Q: What does ML-DFT (r2SCAN) give for tetragonal Pd4InAu3La2 (P-4m2)?
A: The elastic shear modulus is 19.0 GPa.

Q: What does ML-r2SCAN+rVV10 give for orthorhombic Pt2Bi4CuSe3 (Pbcn)?
A: The elastic shear modulus is 24.4 GPa.

Task: estimate the ML-r2SCAN+rVV10 result for In4Al15BP20 (P1).
Answer: elastic shear modulus 48.2 GPa

Q: What does ML-r2SCAN+rVV10 give for trigonal YGeI (P-3m1)?
A: The elastic shear modulus is 15.1 GPa.

Q: What does ML-DFT (r2SCAN) give for monoclinic PdNi2CeS6 (C2/m)?
A: The elastic shear modulus is 27.8 GPa.

Q: What does ML-DFT (r2SCAN) give for orthorhombic In2BiSc6 (Pmma)?
A: The elastic shear modulus is 39.6 GPa.

Q: What does ML-DFT (r2SCAN) give for Pr2Bi2AsRhO10 (P-1)?
A: The elastic shear modulus is 48.5 GPa.

Task: estimate the ML-r2SCAN+rVV10 result for triclinic Al3Mg3LaSb3As3 (P-1).
Answer: elastic shear modulus 27.6 GPa